At the ML-r²SCAN level, HgGaSbTe [R3m] shows an estimated energy gap of 0.00 eV.
According to ML-r²SCAN, Ni3(BO3)F3 [P63/m] (at T = 300 K) has a phonon thermal conductivity of the isotopically pure crystal of 9.1 W/(m K).
At the ML-r²SCAN level, amorphous SiO2/HfO2 with an oxide layer of 50% Cs and 50% Na (remark: a learned potential made the glass; this method failed a lab check; the HfO2 is largely crystalline) shows a shift in threshold voltage of -2.055 V.
According to ML-r²SCAN, Ru in the Mo matrix (T = 600 K) has a grain boundary segregation free energy of -0.95 eV.